crystal	space group	theory	result
CaInAs	P3m1	ML-r²SCAN+rVV10	hole mass (in the ab plane) 0.7 m_e
Mg-Ti-Al compound MgTi$_2$Al$_3$	Cmmm, No. 65	ML-r²SCAN	cohesive energy with spin-orbit coupling 3.9 eV/atom
Y3CoC4	C2/m	ML-r²SCAN	permittivity at 633 nm (ε1) 3
SrTeSe$_3$	Pnma, No. 62	ML-r²SCAN+rVV10	predicted least direct gap 1.2 eV
La-Cr-Ga-Bi compound La$_2$CrGaBi$_4$	P$\bar{4}$m2, No. 115	ML-r²SCAN+rVV10	reflectance (633 nm) 49 %
junction between In$_{0.3125}$Al$_{0.4375}$Ga$_{0.25}$N and In$_{0.1875}$Al$_{0.3125}$Ga$_{0.5}$N, pseudomorphic on AlN(0001)	-	ML-HSE06 + spin-orbit coupling	predicted second layer's gap 2.9 eV
Ga-Ir-Pt compound Ga$_5$Ir$_3$Pt	R$\bar{3}$, No. 148	ML-r²SCAN	mean sound speed 2.4 km/s
Na$_4$MnSi$_2$S$_7$	C2, No. 5	ML-HSE	birefringence 0.12